{"formula": "W/In2AsP(001) contact", "xc": "ML-DFT-r2SCAN", "interface energy [J/m²]": 1.5}
{"formula": "RhGe/GaSb(100) contact", "xc": "ML-DFT-r2SCAN", "interface energy [J/m²]": 0.7}
{"formula": "Zr2Pd/Si(110) contact, with interfacial Ga", "xc": "ML-DFT-r2SCAN", "interface energy [J/m²]": -0.2}
{"formula": "HfN/4H-SiC(0001) contact", "xc": "ML-DFT-r2SCAN", "interface energy [J/m²]": 0.7}
{"formula": "CaSi/diamond(111) contact", "xc": "ML-DFT-r2SCAN", "interface energy [J/m²]": 3.2}
{"formula": "ScPd2Ga/GaAs(100) contact", "xc": "ML-DFT-r2SCAN", "interface energy [J/m²]": 0.6}
{"formula": "LaSn3/6H-SiC(000-1) contact", "xc": "ML-DFT-r2SCAN", "interface energy [J/m²]": 1.5}
{"formula": "Co2Si/Si(100) contact, with interfacial La", "xc": "ML-DFT-r2SCAN", "interface energy [J/m²]": 0.4}
{"formula": "ScSb/AlP(001) contact", "xc": "ML-DFT-r2SCAN", "interface energy [J/m²]": 0.6}
{"formula": "PdBi2/Ga2AsP(001) contact", "xc": "ML-DFT-r2SCAN", "interface energy [J/m²]": 0.8}
{"formula": "Ni/InGaP2(001) contact", "xc": "ML-DFT-r2SCAN", "interface energy [J/m²]": -0.2}
{"formula": "VPt2/AlGaAs2(110) contact", "xc": "ML-DFT-r2SCAN", "interface energy [J/m²]": 0.6}
{"formula": "TaB/AlAs(001) contact", "xc": "ML-DFT-r2SCAN", "interface energy [J/m²]": 2.2}
{"formula": "TaPd3 on InP(001)", "xc": "ML-DFT-r2SCAN", "interface energy [J/m²]": 0.4}
{"formula": "Cd/GaN(10-10) contact", "xc": "ML-DFT-r2SCAN", "interface energy [J/m²]": 1.4}
{"formula": "TaRu/GaAs(110) contact", "xc": "ML-DFT-r2SCAN", "interface energy [J/m²]": 0.6}
{"formula": "In/ZnTe(110) contact", "xc": "ML-DFT-r2SCAN", "interface energy [J/m²]": 0.1}
{"formula": "Ti5Si3/AlN(000-1) contact", "xc": "ML-DFT-r2SCAN", "interface energy [J/m²]": 2.4}
{"formula": "V3Pt/AlP(001) contact", "xc": "ML-DFT-r2SCAN", "interface energy [J/m²]": 1.0}
{"formula": "VIr/CdZnTe2(110) contact", "xc": "ML-DFT-r2SCAN", "interface energy [J/m²]": 1.4}
{"formula": "Y2C/α-Ga2O3(11-20) contact", "xc": "ML-DFT-r2SCAN", "interface energy [J/m²]": -6.6}
{"formula": "Fe3Si/InGaAs2(001) contact", "xc": "ML-DFT-r2SCAN", "interface energy [J/m²]": 2.0}
{"formula": "Tb on InGaP2(001)", "xc": "ML-DFT-r2SCAN", "interface energy [J/m²]": -3.7}
{"formula": "TaSi2/c-BN(110) contact", "xc": "ML-DFT-r2SCAN", "interface energy [J/m²]": 4.0}
{"formula": "HfOs/SiGe(100) contact", "xc": "ML-DFT-r2SCAN", "interface energy [J/m²]": 1.1}
{"formula": "RuSb/AlGaN2(000-1) contact", "xc": "ML-DFT-r2SCAN", "interface energy [J/m²]": 2.2}
{"formula": "MgPd/AlGaSb2(001) contact", "xc": "ML-DFT-r2SCAN", "interface energy [J/m²]": 0.4}
{"formula": "PdSi/InGaAs2(110) contact", "xc": "ML-DFT-r2SCAN", "interface energy [J/m²]": 0.7}
{"formula": "RuO2/Ga2AsSb(110) contact", "xc": "ML-DFT-r2SCAN", "interface energy [J/m²]": -2.2}
{"formula": "MoAl5 on Cd2SeTe(110)", "xc": "ML-DFT-r2SCAN", "interface energy [J/m²]": 1.0}
{"formula": "Nb3Pb/α-Ga2O3(0001) contact", "xc": "ML-DFT-r2SCAN", "interface energy [J/m²]": -0.7}
{"formula": "NiAs/GaAs(100) contact", "xc": "ML-DFT-r2SCAN", "interface energy [J/m²]": 1.0}